# ML estimates for real and hypothetical materials

With ML-r²SCAN+rVV10 shifted to the HSE06 gap, we obtain for C13H8Br2FVO (P-1) a νd of 12.1.
With ML-r2SCAN meta-GGA, we obtain for Sc₂SrInPt (P4/mmm) an imaginary dielectric function ε2(633 nm) of 15.1.